# Machine-learning estimates for known or invented materials

According to ML-r²SCAN, tetragonal W2MoReC4 (P4/mbm) has an imaginary part of the interband dielectric function at 2 eV of 21.9.
According to ML-r²SCAN, rhombohedral Sc8Ge3AsS4 (R-3m) has an imaginary part of the interband dielectric function at 2 eV of 13.1.
According to ML-r²SCAN, monoclinic Hf14ZrAl2N19 (Pm) has an imaginary part of the interband dielectric function at 2 eV of 4.15.
According to ML-r²SCAN, Ti2CSe (R3m) has an imaginary part of the interband dielectric function at 2 eV of 13.4.
At the ML-r²SCAN level, TiHfCo2Pt2Al2 (P-4m2) shows an imaginary part of the interband dielectric function at 2 eV of 18.9.
At the ML-r²SCAN level, Mn2Rh8P (P4/mmm) shows an imaginary part of the interband dielectric function at 2 eV of 26.8.
According to ML-r²SCAN, La4Cd2CS3O2 (Pmmn) has an imaginary part of the interband dielectric function at 2 eV of 2.33.
According to ML-r²SCAN, orthorhombic Ni8InAs2 (Immm) has an imaginary part of the interband dielectric function at 2 eV of 15.6.
According to ML-r²SCAN, YZrGe3 (P63/mmc) has an imaginary part of the interband dielectric function at 2 eV of 21.7.
According to ML-r²SCAN, Ca4Ni3C5 (P-3m1) has an imaginary part of the interband dielectric function at 2 eV of 8.4.
According to ML-r²SCAN, tetragonal Ni5PtZn2 (P-4m2) has an imaginary part of the interband dielectric function at 2 eV of 19.9.
At the ML-r²SCAN level, hexagonal Ti5BPt3 (P6_3/mcm) shows an imaginary part of the interband dielectric function at 2 eV of 23.4.
According to ML-r²SCAN, monoclinic Sr6Ag2O (P2_1/c) has an imaginary part of the interband dielectric function at 2 eV of 6.57.
According to ML-r²SCAN, cubic Sr4Sc3Al2Au3 (Pn-3m) has an imaginary part of the interband dielectric function at 2 eV of 14.3.
According to ML-r²SCAN, Ta5W4Ir (P4/mmm) has an imaginary part of the interband dielectric function at 2 eV of 22.2.
At the ML-r²SCAN level, Sr3Mg2Si2 (P-6c2) shows an imaginary part of the interband dielectric function at 2 eV of 15.4.